Values estimated by a neural network for real and hypothetical materials (not simulated directly)

ML-r²SCAN with HSE06 band edges run on tetragonal Hf3GeO8 (I-42m, tetragonal), Al incorporated on the Ge sublattice (remark: further charges may be stable) finished: trap level Et − Ev (0/1-) = 0.96 eV
ML-r²SCAN+rVV10 with HSE06 band edges run on monoclinic HgMg5S6 (C2/c, monoclinic), Mg-site vacancy (remark: further charges may be stable) finished: trap level Et − Ev (0/1-) = 0.52 eV
ML-HSE06 run on rhombohedral SnMgO3 (R-3, rhombohedral), Mg antisite on the Sn site (remark: further charges may be stable) finished: trap level Et − Ev (0/1-) = 1.28 eV
ML-HSE06 run on monoclinic CdGeAsP (Cc, monoclinic), Co incorporated on the Ge sublattice (remark: further charges may be stable) finished: trap level Et − Ev (0/1-) = 0.25 eV
ML-r²SCAN with HSE06 band edges run on scheelite-type CaSeO4, H interstitial (remark: further charges may be stable) finished: trap level Et − Ev (0/1-) = 3.32 eV
ML-r²SCAN with HSE06 band edges run on rhombohedral RhInSr3O6 (R-3c, rhombohedral), C incorporated on the O sublattice (remark: further charges may be stable) finished: trap level Et − Ev (0/1-) = 2.04 eV
ML-r²SCAN+rVV10 with HSE06 band edges run on InAlSb2 (I-42d), Ge on Sb's site (remark: further charges may be stable) finished: trap level Et − Ev (0/1-) = 0.03 eV
ML-HSE06 run on SrAl2O4 (P21/c), C on O's site (remark: further charges may be stable) finished: trap level Et − Ev (0/1-) = 3.94 eV